## Na3Ni4In7 (C2/m)
ML-r²SCAN results
hyperbolic window width: 0.000 eV

## SrSc6Sb2 (P4/mmm, tetragonal)
ML-r²SCAN results
hyperbolic window width: 0.000 eV

## Ga4NiCu (I422, tetragonal)
ML-r²SCAN results
hyperbolic window width: 0.000 eV

## La6Mg4Mn8Ga9Cu3 (P4/mmm, tetragonal)
ML-r²SCAN results
hyperbolic window width: 0.000 eV

## BaPdAu2Si2 (P-3m1)
ML-r²SCAN results
hyperbolic window width: 0.729 eV

## Ti5Ga2Ge (I4/mmm, tetragonal)
ML-r²SCAN results
hyperbolic window width: 0.000 eV

## Pd2Ge (Immm, orthorhombic)
ML-r²SCAN results
hyperbolic window width: 0.000 eV

## Cr2PtIr2 (C2/m)
ML-r²SCAN results
hyperbolic window width: 0.000 eV

## Ca4Al3Si (Pmm2, orthorhombic)
ML-r²SCAN results
hyperbolic window width: 0.078 eV

## NiSn4Sb2Pt3 (Fddd, orthorhombic)
ML-r²SCAN+rVV10 results
hyperbolic window width: 0.000 eV

## YGa2Si (Cmcm, orthorhombic)
ML-r²SCAN results
hyperbolic window width: 0.000 eV

## Ti3Cu4Zn2 (Cccm, orthorhombic)
ML-r²SCAN results
hyperbolic window width: 0.000 eV

## Sr6Ca3Zn4Ni5Rh2 (P21/m)
ML-r²SCAN results
hyperbolic window width: 0.000 eV

## BaNiAgSi2 (I-4m2, tetragonal)
ML-r²SCAN results
hyperbolic window width: 0.000 eV

## RuPdIn2 (Cmme)
ML-r²SCAN results
hyperbolic window width: 0.000 eV

## Yb2Te3 (I-4m2, tetragonal)
ML-r²SCAN+rVV10 results
hyperbolic window width: 0.001 eV

## MnBe3 (P4/mmm, tetragonal)
ML-r²SCAN results
hyperbolic window width: 0.000 eV

## CrCoB2 (Amm2, orthorhombic)
ML-r²SCAN results
hyperbolic window width: 0.000 eV

## La4Bi2SbAs (P2/m)
ML-r²SCAN+rVV10 results
hyperbolic window width: 0.000 eV

## Ta3Nb4Zn (P4/mmm, tetragonal)
ML-r²SCAN results
hyperbolic window width: 0.000 eV

## LaMnC2 (Cmcm, orthorhombic)
ML-r²SCAN results
hyperbolic window width: 0.000 eV

## Sn2MgPd4Al3 (P-4m2, tetragonal)
ML-r²SCAN results
hyperbolic window width: 0.000 eV

## DyNiSn (Pnma)
ML-r²SCAN results
hyperbolic window width: 0.000 eV

## SrMn2Ga2C (P4/mmm, tetragonal)
ML-r²SCAN results
hyperbolic window width: 0.000 eV

## Ru5GaGe4 (Cmm2)
ML-r²SCAN results
hyperbolic window width: 0.000 eV

## ZnGaGe4Pt16 (Cm, monoclinic)
ML-r²SCAN results
hyperbolic window width: 0.000 eV

## Ta4Mo3Rh (Pmmm, orthorhombic)
ML-r²SCAN results
hyperbolic window width: 0.000 eV

## YPt3Cu4 (P4/mmm, tetragonal)
ML-r²SCAN results
hyperbolic window width: 0.000 eV

## Y4AuC3 (P63/mmc, hexagonal)
ML-r²SCAN results
hyperbolic window width: 0.000 eV

## Mg2Ir3B (Cmmm, orthorhombic)
ML-r²SCAN results
hyperbolic window width: 0.000 eV

## RbHfSe2 (R3m, rhombohedral)
ML-r²SCAN+rVV10 results
hyperbolic window width: 0.696 eV

## Ba4PdZn (P4/mmm, tetragonal)
ML-r²SCAN results
hyperbolic window width: 0.000 eV